{"formula": "rhombohedral SrCaIrGa", "sg": "R3m", "case": "(11-20) surface", "xc": "ML-r²SCAN+rVV10", "vacuum work function [eV]": 3.0}
{"formula": "interface of HgxZn1−xS (x = 0.3125) with GaAs1−xPx (x = 0.1875), coherently strained to (001)-oriented GaAs", "xc": "ML-HSE06+SOC", "remark": "this method failed a lab check", "barrier height for holes going from the first layer to the second layer [eV]": -1.0}